Surrogate-model predictions

{"compound": "KYS2(0001) (R-3m)/barium ditelluride (112) (I4/mcm) stack", "method": "surrogate r2SCAN+rVV10", "work of separation [J/m²]": 0.3}
{"compound": "Pm-3m MgAu(110) on Fm-3m Ag(100)", "method": "surrogate r2SCAN+rVV10", "work of separation [J/m²]": 2}
{"compound": "P-6m2 TaN(10-11) on Fm-3m ThGe(100)", "method": "surrogate r2SCAN+rVV10", "work of separation [J/m²]": 2.8}
{"compound": "sodium(100) (Im-3m)/aluminum nitride (10-10) (P6_3mc) stack", "method": "surrogate r2SCAN+rVV10", "remark": "this method failed a lab check: work of separation", "work of separation [J/m²]": 1}
{"compound": "pentamolybdenum trisilicide (110) (I4/mcm)/copper germanium telluride (010) (Imm2) stack", "method": "surrogate r2SCAN+rVV10", "work of separation [J/m²]": 2.3}
{"compound": "zirconium trialuminide (001) (I4/mmm)/tantalum disulfide (0001) (P6_3/mmc) stack", "method": "surrogate r2SCAN+rVV10", "work of separation [J/m²]": 1.6}
{"compound": "rhodium(001) on top of spinel-type magnesium aluminate (001)", "method": "surrogate r2SCAN+rVV10", "remark": "this method failed a lab check: a work of adhesion's change between two substrates", "work of separation [J/m²]": 1.2}
{"compound": "cobalt(0001) on top of rhombohedral MoB2-type molybdenum diboride (10−14)", "method": "surrogate r2SCAN+rVV10", "remark": "this method has passed no lab check, and failed one on pairs that react", "work of separation [J/m²]": 4}
{"compound": "DyNiSb(110) (F-43m)/copper niobium selenide (110) (P-43m) stack", "method": "surrogate r2SCAN+rVV10", "work of separation [J/m²]": 1.4}
{"compound": "Mg3Nb6O11(0001) (P-3m1)/Al5C3N(0001) (P6_3/mmc) stack", "method": "surrogate r2SCAN+rVV10", "work of separation [J/m²]": 1.3}
{"compound": "tungsten(111) (Im-3m)/nickel monoboride (010) (Cmcm) stack", "method": "surrogate r2SCAN+rVV10", "work of separation [J/m²]": 4.1}
{"compound": "bismuth(01-12) (R-3m)/PdCoO2(0001) (R-3m) stack", "method": "surrogate r2SCAN+rVV10", "work of separation [J/m²]": 3.2}